A fitted model's guesses for real and hypothetical materials

crystal  space group  case  method  remark  result
GaBa<sub>2</sub>AgS<sub>4</sub>  P-1  Ba-on-Ag antisite defect (Ba<sub>Ag</sub>), in the growth that favours it most  ML-r2SCAN with HSE06 band edges  further charges may be stable  formation energy with Fermi level in mid gap 2.0 eV
As2O5  I4/mmm  (110) surface  ML-r2SCAN+rVV10  -  ionization potential 8.6 eV
Ga<sub>16</sub>PN<sub>15</sub>  Cmme  -  ML-r²SCAN  without LO-TO splitting  highest zone-center phonon 752 cm-1
AuCa<sub>2</sub>Sr  Pnma  (201) surface  ML-r²SCAN  -  adsorption energy of H by r2SCAN -0.8 eV
Ge<sub>2</sub>Dy<sub>2</sub>O<sub>7</sub> in contact with GaN  -  -  ML-r2SCAN with hybrid band edges  a learned potential made the glass; this method failed a lab check; 4f levels left out  electron barrier 1.4 eV
CdMgS (6.25% Cd)/Hg<sub>0.25</sub>Zn<sub>0.375</sub>Mg<sub>0.375</sub>S heterostructure on GaAs(110)  -  -  ML-HSE06 + SOC  this method failed a lab check  hole barrier from the first layer into the second -0.8 eV
In0.625Ga0.375P/In0.25Ga0.75As on InP(001)  -  -  ML-HSE06 + SOC  this method failed a lab check  electron barrier from the first layer into the second -0.4 eV
ordered Hf<sub>0.25</sub>Zr<sub>0.75</sub>O<sub>2</sub>  P1  H interstitial defect (H<sub>i</sub>)  an ML model of the study of a defect (r2SCAN, against HSE06's band edges)  further charges may be stable  defect's formation energy in mid-gap, under the growth that favours it 1.0 eV